Machine-learning estimates, not calculations

Calculations on Co₂FeSi(100) (Fm3̄m) grown on lanthanum(100) (Fm3̄m) with ML-r2SCAN+rVV10 yield a work of separation W_sep of 3.72 J m-2.